Task: estimate the ML-r²SCAN with HSE06 band edges result for the point defect Mg_Cu in LaCuOSe (P4/nmm) (at the chemical potential limit most favorable to the defect) (remark: further charges may be stable).
Answer: defect formation energy at mid-gap 1.9 eV

Q: What does an ML model of the study of a defect (r²SCAN, against HSE06's band edges) give for the point defect N_O in BiSc3O6 (P2_1/m) (remark: further charges may be stable)?
A: The ΔEf of the defect at midgap under optimal growth conditions for its formation is 2.7 eV.

Q: What does ML-r²SCAN with HSE06 band edges give for the point defect Cs_i in CsKMgF4 (I4mm) (at the chemical potential limit most favorable to the defect) (remark: further charges may be stable)?
A: The defect formation energy at mid-gap is 1.7 eV.

Q: What does ML-r²SCAN+rVV10 with HSE06 band edges give for the point defect Hg_i in HgZnSe2 (Pna2_1) (at the chemical potential limit most favorable to the defect) (remark: further charges may be stable)?
A: The defect formation energy at mid-gap is 1.2 eV.

Q: What does an ML model of the study of a defect (r²SCAN, against HSE06's band edges) give for the point defect Ir_P in BeP2 (C2/c) (remark: further charges may be stable)?
A: The ΔEf of the defect at midgap under optimal growth conditions for its formation is 3.1 eV.

Q: What does an ML model of the study of a defect (r²SCAN, against HSE06's band edges) give for the point defect La_Ca in CaMo2O7 (P2_1) (remark: further charges may be stable)?
A: The ΔEf of the defect at midgap under optimal growth conditions for its formation is -0.3 eV.

Task: estimate the ML-r²SCAN+rVV10 with HSE06 band edges result for Br on Te's site in Te (P3121) (in the growth that favours it most) (remark: further charges may be stable).
Answer: defect formation energy at mid-gap 1.1 eV

Q: What does ML-r²SCAN with HSE06 band edges give for the point defect Vac_Lu in NaLuCd2Te4 (P-3m1) (at the chemical potential limit most favorable to the defect) (remark: further charges may be stable)?
A: The defect formation energy at mid-gap is 0.8 eV.

Q: What does an ML model of the study of a defect (r²SCAN, against HSE06's band edges) give for the point defect Mg_In in In2O3 (R-3c) (remark: further charges may be stable)?
A: The ΔEf of the defect at midgap under optimal growth conditions for its formation is 1.7 eV.

Q: What does ML-r²SCAN with HSE06 band edges give for the point defect Zr_Mg in MgZrSe3 (R3c) (at the chemical potential limit most favorable to the defect) (remark: further charges may be stable)?
A: The defect formation energy at mid-gap is -0.8 eV.

Q: What does ML-r²SCAN+rVV10 with HSE06 band edges give for the point defect Fe_Li in LiCaAs (P-6m2) (at the chemical potential limit most favorable to the defect) (remark: further charges may be stable)?
A: The defect formation energy at mid-gap is 0.7 eV.

Task: estimate the ML model of the study of a defect (r²SCAN, against HSE06's band edges) result for Zn on Al's site in GaAl3P4 (P-43m) (remark: further charges may be stable).
Answer: ΔEf of the defect at midgap under optimal growth conditions for its formation 0.3 eV